an ML model of the study of a defect (r²SCAN, against HSE06's band edges) predicts that Ni on Al's site in ZnAlSbSe (R3m) (remark: further charges may be stable) has a defect's formation energy in mid-gap, under the growth that favours it of 2.41 eV.
ML-r²SCAN with HSE06 band edges gives the Al(Si) defect in cubic perovskite strontium metasilicate (in the growth that favours it most) (remark: further charges may be stable) a formation energy with Fermi level in mid gap of -1.68 eV.
an ML model of the study of a defect (r²SCAN, against HSE06's band edges) gives the H(i) defect in zinc sulphide (P63mc, No. 186) (remark: further charges may be stable) a defect's formation energy in mid-gap, under the growth that favours it of 2.19 eV.
ML-r²SCAN+rVV10 with HSE06 band edges gives the Sb(Se) defect in ZnGaSbSe (R3m, No. 160) (in the growth that favours it most) (remark: further charges may be stable) a formation energy with Fermi level in mid gap of -0.19 eV.
ML-r²SCAN with HSE06 band edges predicts that P on Si's site in Cu2ZnSiS4 (I-42m) (in the growth that favours it most) (remark: further charges may be stable) has a formation energy with Fermi level in mid gap of 1.75 eV.
ML-r²SCAN+rVV10 with HSE06 band edges gives the Ca(Sb) defect in Rb2AgSb (Cmcm, No. 63) (in the growth that favours it most) (remark: further charges may be stable) a formation energy with Fermi level in mid gap of 2.15 eV.
an ML model of the study of a defect (r²SCAN, against HSE06's band edges) gives the H(i) defect in LaYSiP2N2 (C2/c, No. 15) (remark: further charges may be stable) a defect's formation energy in mid-gap, under the growth that favours it of 0.88 eV.
ML-r²SCAN+rVV10 with HSE06 band edges gives the Y(Ba) defect in BaGeSiS4 (P21/m, No. 11) (in the growth that favours it most) (remark: further charges may be stable) a formation energy with Fermi level in mid gap of 1.28 eV.
an ML model of the study of a defect (r²SCAN+rVV10, against HSE06's band edges) gives the Rh(i) defect in germanium monoselenide (Pnma, No. 62) (remark: further charges may be stable) a defect's formation energy in mid-gap, under the growth that favours it of 2.20 eV.
an ML model of the study of a defect (r²SCAN, against HSE06's band edges) predicts that the In(Si) defect in silicon carbide (P63mc, No. 186) (remark: further charges may be stable) has a defect's formation energy in mid-gap, under the growth that favours it of 3.23 eV.
ML-r²SCAN+rVV10 with HSE06 band edges predicts that the V(Mg) defect in ordered Mg0.25Zn0.75Te (P-4m2, No. 115) (in the growth that favours it most) (remark: further charges may be stable) has a formation energy with Fermi level in mid gap of 0.65 eV.
an ML model of the study of a defect (r²SCAN+rVV10, against HSE06's band edges) gives interstitial H in MgHg2Cd2Se5 (I-4m2) (remark: further charges may be stable) a defect's formation energy in mid-gap, under the growth that favours it of 0.99 eV.